# Estimates from a network trained on simulations for materials that may not exist (not first-principles results)

When amorphous Al<sub>18.2</sub>Zr<sub>8.7</sub>Ti<sub>7.3</sub>Si<sub>2.2</sub>O<sub>63.6</sub> is calculated with ML-r2SCAN+rVV10 (remark: a learned potential made the glass), the material density is 3.92 g cm⁻³. When rhombohedral Sb<sub>2</sub>Te<sub>2</sub>Se(0001) covered by 4H SiC(0001)A is calculated with ML-r2SCAN+rVV10 with HSE06 band edges, the VBM of SiC relative to Sb<sub>2</sub>Te<sub>2</sub>Se is -1.42 eV. We ran an ML model of a learned potential on amorphous Si54Rh24Y22 oxide and found that its mass density ρ<sub>m</sub> is 3.36 g cm⁻³. When the (110) face of AcCu<sub>2</sub>La<sub>3</sub>O<sub>8</sub> (#99) (from the bulk band edges) is calculated with ML-HSE06 hybrid DFT, the ionisation energy is 5.59 eV. When Ba4Ir3CrO12 (P21/m) (at 300 K) is calculated with ML-r2SCAN meta-GGA, the lattice thermal conductivity κ<sub>pure</sub> of isotopically pure material is 3.3 W m⁻¹ K⁻¹. We ran ML-r2SCAN+U and HSE06 on CaO<sub>5</sub>V<sub>2</sub> (#63) and found that its ε<sub>∞</sub> is 3.42. We ran ML-r2SCAN+U and PBEsol+U on Al<sub>2</sub>Be<sub>2</sub>MnNiO<sub>8</sub> (#11) and found that its ε(0) is 10.7. When AsGd<sub>3</sub>O<sub>14</sub>SbY<sub>3</sub> (#148) is calculated with ML-r2SCAN meta-GGA, the effective mass of a hole (m*<sub>h</sub>) is 3.6 m_0. We ran ML-r2SCAN with HSE06's shift on amorphous Sb15As14Te71 (remark: a learned potential made the glass; this method failed a lab check) and found that its estimated optical band gap (Tauc) is 0.55 eV. We ran ML-r2SCAN meta-GGA on Ta16Mn2Fe17Ag3 (P4mm) and found that its bulk modulus is 181 GPa. We ran ML-DFT (PBEsol) on B<sub>6</sub>Ca<sub>2</sub>O<sub>20</sub>Sc<sub>4</sub>Sr<sub>3</sub> (#4) and found that its ε<sub>∞</sub> is 3.65. When Al0.25Ga0.75N/In0.125Al0.4375Ga0.4375N on GaN(10−10) is calculated with ML-HSE06 with spin–orbit coupling (remark: this method failed a lab check), the VBM of Al<sub>0.25</sub>Ga<sub>0.75</sub>N relative to In<sub>0.125</sub>Al<sub>0.4375</sub>Ga<sub>0.4375</sub>N is 0.00 eV. When amorphous SiO2/HfO2 with an oxide layer of 75% Tl and 25% Ti is calculated with ML-r2SCAN meta-GGA (remark: a learned potential made the glass; this method failed a lab check; the HfO2 is largely crystalline), the gate threshold voltage shift is -0.995 V. When amorphous silicon-arsenic-selenium-sulfur (9 at.% Si, 4 at.% As, 76 at.% Se and 11 at.% S) is calculated with ML-HSE06 hybrid DFT (remark: a learned potential made the glass), the estimated band gap excluding tail states is 2.39 eV. When the (0001) face of Hf<sub>5</sub>OSi<sub>3</sub> (#193) is calculated with ML-r2SCAN meta-GGA, the electron work function is 3.29 eV. We ran ML-r2SCAN meta-GGA on KMoO<sub>6</sub>Ta (#113) and found that its ε(0) is 50.2. We ran ML-r2SCAN meta-GGA on the (010) surface of Fr2Al2Si3O10 (Fdd2) and found that its surface energy is 1.00 J m-2. When the In<sub>0.375</sub>Al<sub>0.625</sub>As<sub>0.4375</sub>Sb<sub>0.5625</sub>/InAs interface on AlAs<sub>0.125</sub>Sb<sub>0.875</sub>(001) is calculated with ML-HSE06 with spin–orbit coupling (remark: this method failed a lab check), the VBM of In<sub>0.375</sub>Al<sub>0.625</sub>As<sub>0.4375</sub>Sb<sub>0.5625</sub> relative to InAs is 0.14 eV. We ran an ML model of a learned potential on amorphous Si53Sc22Y21Ti4 oxide and found that its mass density ρ<sub>m</sub> is 3.24 g cm⁻³. We ran ML-r2SCAN+rVV10 on P4132 Ta3Al2C(110) on Fm-3m Ir2P(100), fit 2 (remark: this method failed a lab check) and found that its interface separation energy is 5.77 J m-2. We ran ML-r2SCAN with HSE06 band edges on substitutional bromine on the selenium site in Cu<sub>2</sub>MgSe<sub>3</sub>SiTe (#8) (remark: further charges may be stable) and found that its (0/1-) charge transition level above the VBM is 1.52 eV. When amorphous Al34In26Sn25Hf15 oxide is calculated with ML-r2SCAN with HSE06's shift (remark: a learned potential made the glass; this method failed a lab check), the estimated optical band gap (Tauc) is 3.37 eV. When substitutional lithium on the mercury site in Cl<sub>2</sub>Hg<sub>2</sub>O<sub>2</sub>Sr (#14) is calculated with ML-r2SCAN with HSE06 band edges (remark: further charges may be stable), the (0/1-) charge transition level above the VBM is 1.27 eV. When AsSr<sub>5</sub>Y<sub>7</sub> (#63) is calculated with ML-HSE06 hybrid DFT, the estimated bandgap is 0.00 eV.